Calculated results with some random noise added

| Formula | Symmetry | System | Functional | Remark | Result |
|---|---|---|---|---|---|
| silicon | - | interstitial vanadium atom | approximate HSE06 | - | double donor level (+/2+) above Ev 0.79 eV |
| α-quartz GeO2 | P3121 | Y in place of one Ge atom | approximate HSE06 | Y_Ge can rearrange into a lower defect; the host may rearrange around Y_Ge(+1); the host may rearrange around Y_Ge(+2); a lower state of Y_Ge(+2) may be missing | transition level above valence band (+2/+1) 0.89 eV |
| 4H-carborundum | - | substitutional vanadium on the Si site adjacent to substitutional Ga on the Si site | approximate HSE | - | (−/2−) defect level above the top of the valence band 2.93 eV |
| monoclinic HfO2 | P21/c | Ca_Hf-S_O complex | approximate HSE06 | Ca_Hf–S_O(+4) may not be converged | transition level above valence band (+4/+2) 1.53 eV |
| germanium | - | nitrogen atom occupying a germanium site next to silicon replacing a germanium atom | approximate HSE06 | - | E(+1/0) − E_VBM 0.08 eV |
| α-Al2O3 | - | Zr at a site normally held by Al next to C at a site normally held by Al | approximate HSE06 | C_Al–Zr_Al(-2) has rearranged away from the named sites; the host may rearrange around C_Al–Zr_Al(-2); C_Al–Zr_Al(-3) has rearranged away from the named sites; the host may rearrange around C_Al–Zr_Al(-3) | -2/-3 level, VBM-referenced 6.46 eV |
| α-quartz SiO2 | - | nearest-neighbor pair of As replacing a Si atom and substitutional Al on the Si sublattice | approximate HSE06 | - | 0/-2 thermodynamic level (from VBM) 5.4 eV |
| monoclinic ZrO2 | - | nearest-neighbour configuration of the La_Zr substitutional defect and Sc on the Zr sublattice | approximate HSE06 | the host may rearrange around La_Zr–Sc_Zr(+1); a lower state of La_Zr–Sc_Zr(+1) may be missing; the host may rearrange around La_Zr–Sc_Zr(0) | ε(+1/0) referenced to the valence band edge 0.23 eV |
| cuprite Cu2O | - | Na on Cu's site next to Zn on Cu's site | approximate HSE06 | - | 0/-1 level relative to the VBM 1.67 eV |
| HfZrO4 | Pc | 1NN complex of a single W atom replacing Hf with the O interstitial, an ordered alloy | approximate HSE06 | - | ε(+2/0) above the valence band maximum 1.95 eV |
| wurtzite ZnO | P63mc | Sn on the Zn site next to a V_Zn vacancy | approximate HSE06 | - | position of the +2/+1 level above the VBM -0.25 eV |
| zinc-blende GaAs | F-43m | N_As substitutional defect directly beside the Ga monovacancy | approximate HSE06 | - | -2/-3 ionization level above the VBM 0.64 eV |
| wurtzite AlN | - | nearest-neighbor pair of a N vacancy and Zr at an Al site | approximate HSE06 | - | ε(+2/+1) − E_V 2.38 eV |
| wurtzite GaN | - | Cd on Ga's site next to In on Ga's site | approximate HSE06 | - | transition level above valence band (+1/0) 0.27 eV |
| β-Si3N4 | - | C_N-C_Si complex | approximate HSE06 | - | 0/-1 level, VBM-referenced 2.36 eV |
| bulk 2H-WS2 | - | titanium atom occupying a tungsten site | approximate HSE06 | - | position of the -1/-2 level above the VBM 0.38 eV |
| hexagonal La2O3 | P-3m1 | F in place of one O atom paired with Ge in place of one La atom | approximate HSE06 | the host may rearrange around F_O–Ge_La(-2) | -2/-4 level relative to the VBM 4.36 eV |
| zinc-blende SiGe | F-43m | Si vacancy next to an extra, interstitial F atom, an ordered alloy | approximate HSE06 | v_Si–F_i(-1) can rearrange into a lower defect; v_Si–F_i(-2) can rearrange into a lower defect | thermodynamic -1/-2 level above the valence band 0.62 eV |
| 2H-WSe2 | P63/mmc | complex of substitutional oxygen on the selenium sublattice and a hydrogen atom at an interstitial site | approximate HSE06 | - | thermodynamic charge transition level (0/-1) from the valence band 0.75 eV |
| diamond | - | Mg on C's site next to a vacancy of C | approximate HSE06 | - | ε(+1/0) referenced to the valence band edge 0.98 eV |
| rutile SnO2 | - | Al_Sn-Al_Sn complex | approximate HSE06 | - | 0/-1 thermodynamic level (from VBM) 0.62 eV |
| MgO | Fm-3m | substitutional Al on the Mg sublattice next to the O vacancy | approximate HSE06 | - | transition level above valence band (+2/+1) 3.47 eV |
| β-Ga2O3 | - | C on O's site next to F on O's site | approximate HSE06 | C_O–F_O(+5) may not be converged; the host may rearrange around C_O–F_O(+3) | transition level for +5/+3 relative to the VBM 2.05 eV |
| cubic In2O3 | - | single Al atom replacing In adjacent to substitutional Mg on the In site | approximate HSE06 | the host may rearrange around Al_In–Mg_In(+1); the host may rearrange around Al_In–Mg_In(+2) | thermodynamic charge transition level (+2/+1) from the valence band 0.88 eV |
| cubic AlAs | - | carbon in place of one arsenic atom paired with oxygen in place of one arsenic atom | approximate HSE06 | - | 0/-2 charge-state transition energy above the VBM 1.39 eV |
| HfSiO4 | I41/amd | nearest-neighbor pair of yttrium on the hafnium site and aluminum at a silicon site | approximate HSE06 | - | transition level above valence band (-1/-2) 1.44 eV |
| rhombohedral LaAlO3 | - | Ca on the La sublattice as a nearest neighbour of the La vacancy | approximate HSE06 | the host may rearrange around Ca_La–v_La(+1); a lower state of Ca_La–v_La(+1) may be missing; the host may rearrange around Ca_La–v_La(0) | energy of the +1/0 transition above the valence band top 0.47 eV |
| bulk 2H-MoS2 | - | Ti-on-Mo substitution as a nearest neighbour of P at a site normally held by S | approximate HSE06 | P_S–Ti_Mo(-3) may not be converged | transition level above valence band (-2/-3) 1.28 eV |
| h-BN | P63/mmc | nearest-neighbour pair of Be on the B sublattice and substitutional Si on the B site | approximate HSE06 | Be_B–Si_B(-2) may not be converged | position of the 0/-2 level above the VBM 4.67 eV |
| bixbyite Sc2O3 | - | V_Sc-H_i pair | approximate HSE06 | the host may rearrange around v_Sc–H_i(+1) | position of the +1/0 level above the VBM 1.65 eV |
| zinc-blende GaSb | F-43m | extra H atom between lattice sites directly beside Te substituting for Sb | approximate HSE06 | the host may rearrange around Te_Sb–H_i(0); at or just beyond a band edge in HSE06 | transition level above valence band (+2/0) 0.03 eV |